ML estimates for materials that may not exist:

With ML-r²SCAN+rVV10, we obtain for GaSe(0001) [P6_3/mmc] covered by delafossite PtCoO2(0001) (remark: this method failed a lab check) a work of separation (WoS) of 1.67 J/m².
Calculations on rhombohedral B6As(10-11) covered by orthorhombic Gd3NbO7(100) with ML-r²SCAN+rVV10 (remark: this method failed a lab check) yield a work of separation (WoS) of 1.83 J/m².
With ML-r²SCAN+rVV10, we obtain for tetragonal PbTiO3(100) covered by trigonal MgCl2(0001) (remark: this method failed a lab check) a work of separation (WoS) of 0.30 J/m².
With ML-r²SCAN+rVV10, we obtain for F-43m InP(110) on I-42d CuBSe2(110) (remark: this method failed a lab check) a work of separation (WoS) of 0.63 J/m².
Calculations on tetragonal CdZnTe2(100) [zincblende (110)] covered by cubic Ge(100) with ML-r²SCAN+rVV10 (remark: this method failed a lab check) yield a work of separation (WoS) of 0.91 J/m².
With ML-r²SCAN+rVV10, we obtain for cubic Si(111) covered by cubic SrTiO3(110) (remark: this method failed a lab check) a work of separation (WoS) of 1.85 J/m².
With ML-r²SCAN+rVV10, we obtain for monoclinic Ta6S(001) covered by bct In(101) (remark: this method failed a lab check) a work of separation (WoS) of 2.94 J/m².
Calculations on orthorhombic Te2SO7(010) covered by tetragonal ZnSnP2(100) with ML-r²SCAN+rVV10 (remark: this method failed a lab check) yield a work of separation (WoS) of 0.19 J/m².